Q: What does ML-r2SCAN give for BeIn2SiN4 (space group I-4)?
A: The Froehlich coupling parameter of the electron polaron is 0.56.

Q: What does ML-r2SCAN give for Ir$_3$P$_{11}$ (space group Cm)?
A: The Froehlich coupling parameter of the electron polaron is 0.120.

Q: What does ML-r2SCAN give for YAgSnS$_4$ (space group Imma)?
A: The Froehlich coupling parameter of the electron polaron is 0.55.

Q: What does ML-r2SCAN give for Er$_2$O$_2$Te (space group P$\bar{3}$m1)?
A: The Froehlich coupling parameter of the electron polaron is 1.49.

Q: What does ML-r2SCAN give for SrRuH$_8$ (space group I4$_1$/acd)?
A: The Froehlich coupling parameter of the electron polaron is 3.73.

Q: What does ML-r2SCAN+rVV10 and r2SCAN give for HgSbO$_3$ (space group P$\bar{3}$1c)?
A: The Froehlich coupling parameter of the electron polaron is 1.41.

Q: What does ML-r2SCAN+rVV10 and r2SCAN give for CuBe$_2$Se$_3$ (space group Cc)?
A: The Froehlich coupling parameter of the electron polaron is 0.44.

Q: What does ML-r2SCAN give for Li$_2$MgZnSb$_2$ (space group P$\bar{4}$m2)?
A: The Froehlich coupling parameter of the electron polaron is 0.41.

Task: estimate the ML-r2SCAN+rVV10 and r2SCAN result for ScTeH$_3$Se$_2$O$_6$ (space group R$\bar{3}$c).
Answer: Froehlich coupling parameter of the electron polaron 4.1

Task: estimate the ML-r2SCAN result for Si3BAs5 (space group C2/m).
Answer: Froehlich coupling parameter of the electron polaron 0.053

Q: What does ML-r2SCAN+rVV10 and r2SCAN give for AgPb$_2$BiSe$_4$ (space group I$\bar{4}$2m)?
A: The Froehlich coupling parameter of the electron polaron is 0.83.

Task: estimate the ML-r2SCAN+rVV10 and r2SCAN result for Ba$_{12}$Sb$_4$PN$_3$ (space group Cmm2).
Answer: Froehlich coupling parameter of the electron polaron 1.39